{"compound": "Cs4ClBr3", "space_group": "Cmmm, #65", "method": "ML-r2SCAN+rVV10", "me* [m0]": 0.4}
{"compound": "a-SiO2/(Tl,Ba)Ox/a-HfO2 (Tl:Ba = 75:25 in the interlayer)", "method": "ML-DFT (r2SCAN)", "remark": "a learned potential made the glass; this method failed a lab check; the HfO2 is largely crystalline", "threshold voltage shift [V]": -1.24}
{"compound": "BaWO3", "space_group": "P2_1/m, #11", "method": "ML-r2SCAN+U", "remark": "without LO-TO splitting", "maximum zone-center phonon frequency (no LO-TO splitting) [cm⁻¹]": 731}
{"compound": "BL Bi3Te4", "method": "ML-r2SCAN+rVV10", "remark": "this method failed a lab check", "ideal work of separation [J m⁻²]": 0.33}
{"compound": "NaCuS", "space_group": "P63/mmc", "method": "ML-DFT (r2SCAN)", "formation energy [eV/atom]": -0.8}
{"compound": "amorphous Al0.6Y0.4O1.5 on monolayer WS2", "method": "ML-r2SCAN with hybrid band edges", "remark": "a learned potential made the glass; this method failed a lab check", "electron barrier height [eV]": 2.5}
{"compound": "Al with H in solid solution (650 K)", "method": "ML-DFT (r2SCAN)", "grain boundary segregation free energy [eV]": -0.2}
{"compound": "Mg2Sn3O8", "space_group": "P-1", "method": "ML-r2SCANh", "εs": 10}
{"compound": "ZnSc8Ti9N18", "space_group": "P4/mmm, #123", "method": "ML-DFT (r2SCAN)", "shear modulus [GPa]": 187}
{"compound": "amorphous silicon boron aluminum oxynitride (Si0.57B0.31Al0.12O1.169N0.411)", "method": "ML-DFT (r2SCAN)", "remark": "a learned potential made the glass", "total dielectric constant (electronic + ionic)": 4.9}
{"compound": "amorphous silicon zirconium oxynitride (Si0.89Zr0.11O0.211N1.193)", "method": "ML-r2SCAN+rVV10", "remark": "a learned potential made the glass", "modulus of elasticity [GPa]": 215}
{"compound": "Y2Mg4C3Se", "space_group": "I4mm, #107", "method": "ML-DFT (PBEsol)", "bulk modulus K [GPa]": 88}
{"compound": "Tm3NiRhIn4", "space_group": "P-6", "method": "ML-r2SCAN+rVV10", "plasma energy ħω_p [eV]": 3.5}
{"compound": "W3Ge3N", "space_group": "Fd-3m", "system": "(211) surface", "method": "ML-DFT (r2SCAN)", "surface energy σ [J m⁻²]": 1.1}
{"compound": "Zr2CN", "space_group": "R-3m, #166", "method": "ML-DFT (r2SCAN)", "intrinsic resistivity at 300 K [μΩ cm]": 13}
{"compound": "(0001)-oriented RbKSn2O3 surface", "space_group": "R-3m, #166", "method": "ML-DFT (r2SCAN)", "E_vac − E_VBM [eV]": 2.7}
{"compound": "Y2Ge2O7", "space_group": "Fd-3m", "system": "Mg on Y's site, in the growth that favours it most", "method": "ML-r2SCAN with HSE06 band edges", "remark": "further charges may be stable", "E_form (EF at midgap) [eV]": 0.1}
{"compound": "Al3Sc(111) on a Zr-terminated Zr2SnC(0001) substrate", "method": "ML-r2SCAN+rVV10", "remark": "this method failed a lab check", "work of separation W_sep [J m⁻²]": 3.4}
{"compound": "Ba7Sr2Ag2", "space_group": "Cm, #8", "method": "ML-DFT (r2SCAN)", "predicted band gap [eV]": 0.0}
{"compound": "SrMnSbF", "space_group": "P4/nmm, #129", "system": "at 300 K", "method": "ML-DFT (r2SCAN)", "isotopically pure κph [W/(m·K)]": 4}
{"compound": "Ra8VPd12F42", "space_group": "I4/mmm, #139", "method": "ML-hybrid DFT (HSE06)", "predicted band gap [eV]": 2.2}
{"compound": "BL MnBi2Se4", "method": "ML-r2SCAN+rVV10", "remark": "this method failed a lab check", "ideal work of separation [J m⁻²]": 0.30}
{"compound": "BiOCl", "space_group": "Pnma, #62", "system": "at 300 K", "method": "ML-r2SCAN+rVV10", "isotopically pure κph [W/(m·K)]": 2.8}
{"compound": "InBO3", "space_group": "P6_3/mmc, #194", "system": "point defect Mg_B, in the growth that favours it most", "method": "ML-r2SCAN with HSE06 band edges", "remark": "further charges may be stable", "E_form (EF at midgap) [eV]": 2.4}
{"compound": "In2ZnSe4", "space_group": "Fd-3m, #227", "method": "ML-r2SCAN and r2SCAN+rVV10", "ion-clamped dielectric constant": 8}
{"compound": "Ba2Sr2GaSiGe2", "space_group": "P4/nmm, #129", "method": "ML-DFT (r2SCAN)", "bulk modulus K [GPa]": 35}
{"compound": "a-Ti0.7Si0.3O1.85 deposited on Si", "method": "ML-r2SCAN with hybrid band edges", "remark": "a learned potential made the glass; this method failed a lab check", "electron barrier height [eV]": 0.5}
{"compound": "Ti3Ga on top of AlGaN2(10-10)", "method": "ML-r2SCAN with HSE06 band edges", "remark": "this method failed a lab check", "n-type Schottky barrier height [eV]": 1.4}
{"compound": "NiCu5Ge2", "space_group": "Pbam, #55", "method": "ML-r2SCAN, quasi-harmonic to first order", "mean linear thermal expansion coefficient at 300 K from r2SCAN [×10⁻⁶ K⁻¹]": 18}
{"compound": "tetragonal LaCuOS(001) covered by cubic RhSi(100)", "method": "ML-r2SCAN+rVV10 with HSE06 band edges", "remark": "this method failed a lab check", "n-type Schottky barrier height [eV]": 2.0}
{"compound": "Hg2PI", "space_group": "I-42d, #122", "method": "ML-DFT (r2SCAN)", "mean κ_lat at 300 K with no phonon–isotope scattering (r2SCAN phonon BTE) [W/(m·K)]": 0.4}
{"compound": "Sn(100) on a NbSi2(0001) substrate", "method": "ML-r2SCAN+rVV10", "remark": "this method failed a lab check", "work of separation W_sep [J m⁻²]": 2.0}